orthorhombic Ta<sub>3</sub>N<sub>5</sub>(001)/monoclinic HfO<sub>2</sub>(10-1) by ML-r2SCAN+rVV10 (remark: this method failed a lab check) -> work of separation 2.37 J/m²
Sr<sub>2</sub>MgScO<sub>6</sub> [C2/m, No. 12] by ML-r2SCAN+U -> bulk modulus 121 GPa
(0 0 1) Ag<sub>6</sub>AlSe<sub>2</sub> surface [P2<sub>1</sub>/m, No. 11] by ML-RPBE -> adsorption energy of CO by RPBE -0.05 eV
melt-quenched amorphous Pd<sub>9</sub>Sb<sub>20</sub>Se<sub>43</sub>Si<sub>28</sub> by ML-r2SCAN+D3 (remark: a learned potential made the glass) -> predicted gap without tail states 1.54 eV
CuTi(InO<sub>3</sub>)<sub>2</sub> [P-1, No. 2] by ML-DFT (r2SCAN) -> mean electron effective mass 6.1 m_e
MoSI [F-43m, No. 216], T = 300 K by ML-DFT (r2SCAN) -> isotopically pure lattice thermal conductivity 4.6 W/(m K)
MgS [F-43m], Mg migration by the interstitial mechanism, charge: 2, path: the easiest by ML-r2SCAN on a learned potential's paths -> migration barrier 1.04 eV
Al<sub>5</sub>V<sub>5</sub>Ga<sub>10</sub>N<sub>12</sub>O<sub>18</sub> [Pnma, No. 62] by ML-r2SCAN+U+rVV10 -> shear modulus 91 GPa